Surrogate-model predictions

When S occupying one O site and substitutional Y on the Hf site on neighbouring sites in monoclinic HfO2 is calculated with ML-predicted HSE06 (remark: shallow levels aren't counted), the location of ε(+1/-1) above the valence band edge is 2.29 eV.